These calculated values have been blurred a little, so none is exact.

With the approximate r2SCAN with HSE06 band edges functional, the n-type SBH for V₃Pd deposited on GaN(0001) (remark: this method failed its lab check) works out to 0.72 eV.
For reference, the approximate HSE06 association energy (positive = bound) for neutral pair from neutral constituents for a nearest-neighbor N_B–Al_B pair in h-BN is 0.9 eV.
The approximate r2SCAN+rVV10 with HSE06 band edges functional places the n-type SBH for the Ta₂O₅(100)/Cu(001) interface at about 0.74 eV.
If you need the E_seg per defect for a Σ5(210) boundary in rhodium containing a roomy-site vacancy and phosphorus in interstice 1, approximate r2SCAN gives -1.38 eV.
The approximate HSE06 prediction for the highest saddle-point energy for solute jumps of diffusion of Ge-site B via Ge vacancies in Ge (q = -2, unpaired electrons: 1) (remark: The search reached its limit of time before it had tried every likely hop, so a lower path is likelier than usual; At the lowest form or the saddle a carrier is only weakly bound, and spreads over much of the supercell) is about 2.05 eV.
As for a hexagonal La(0001)/MoSe₂(0001) stack (remark: this method failed a lab check: a barrier's change between two metals on one substrate), the p-type SBH with approximate r2SCAN+rVV10 with HSE06 band edges comes out at 0.85 eV.
Applied to Ti migration by the vacancy mechanism in BeO (P63mc, wurtzite, on Be's site, paired with a vacancy of Be, charge 0), approximate r2SCAN gives the highest saddle-point energy for solute jumps as 0.5 eV.
